Estimated by a model fitted to DFT

A B-on-Hf substitution adjacent to the Cu interstitial in m-hafnium dioxide was studied in ML-HSE06, where its pairing energy ((B_Hf–Cuᵢ)³⁻ from B_Hf²⁻ + Cuᵢ⁻, > 0 is attractive) equals 1.6 eV.